Ge2AsO6 (space group C2/c) was studied in ML-r2SCAN+U, with HSE06's ε∞, where its static dielectric constant equals 7.

MoNiB (space group Pnma, No. 62) was studied in ML-r²SCAN (remark: without LO-TO splitting), where its highest zone-center phonon equals 590 cm⁻¹.

Within ML-r²SCAN, Mg3Rh2Pd (space group P4/mmm) is found to have a bulk modulus of 118 GPa.

the InGaSb (In fraction 0.0625)/In₀.₀₆₂₅Al₀.₆₂₅Ga₀.₃₁₂₅Sb heterojunction grown on GaSb(001) was studied in ML-HSE06 + spin-orbit coupling (remark: this method failed a lab check), where its electron barrier from the first layer into the second equals 0.5 eV.